Neural-network predictions for known or invented materials.

sodium germanide Na₅Ge₂ (#166) / ML-r²SCAN+rVV10 / E_coh 2.1 eV atom⁻¹
YLaAl4 (F-43m) / ML-r²SCAN / B/G 1.4
SrBiO(AlO3) (P21/c) / ML-r²SCAN / frequency of the strongest IR mode 646 cm^-1
Ba₃Sr₃Ca₃LuF₂₁ (#4) / ML-HSE / index of refraction (n) 1.48
CaLa5MgSn6 (Pmmm) / ML-r²SCAN / optical absorption per unit volume of a small spherical particle in water between 700 and 1350 nm 5.9 μm²/μm³
copper cobalt scandium oxide Cu₇Co₆ScO₁₄ (#148) / ML-HSE / estimated smallest valence-to-conduction band separation at the same k-point 3.0 eV
Ba2InTaO6 (Fm-3m) / ML-r²SCANh, of the electrons alone, at long wavelengths / index of refraction (n) 2.0
RbLiMgS2 (I-4m2) / ML-r²SCAN+rVV10 shifted to the HSE06 gap / index of refraction at 589 nm for light polarized perpendicular to the c-axis 2.0
copper cadmium arsenide Cu₂CdAs₂ (#36) / ML-r²SCAN+rVV10 / bulk modulus 77 GPa
SrRu₂SiBi (#107) / ML-r²SCAN / Poisson ratio 0.25
TlGeSbO6 (C2) / ML-r²SCAN / E_coh 4.2 eV atom⁻¹
Ca2ZrTe4 (Pbam) / ML-r²SCAN+rVV10 / universal elastic anisotropy (A_U) 0.7